Machine-learning estimates, not calculations

crystal & functional & remark & work of separation [J/m²] \\
\hline
tetragonal YSi$_{2}$(001) on NdS(100) & surrogate r2SCAN+rVV10 & - & 1.44 \\
P63/mmc Ti(10-10) on R-3m NiCl2(0001) & surrogate r2SCAN+rVV10 & this method failed a lab check: work of separation & 0.53 \\
HfH$_{2}$(112) on ZrRu(100) & surrogate r2SCAN+rVV10 & - & 4.05 \\
HfO$_{2}$(011) [Pbca] on TlI(010) & surrogate r2SCAN+rVV10 & - & 0.64 \\